Estimates from a network trained on simulations

Formula	Space group	Method	Mean linear thermal expansion coefficient at 300 K from r2SCAN [ppm/K]
Ca2ZrO4	I4/mmm	ML-r²SCAN, quasi-harmonic to first order	12